Surrogate-model predictions

Task: estimate the estimated r2SCAN+rVV10 result for a film of Cr3C(010) on YIr2(110).
Answer: work of separation 5.35 J/m²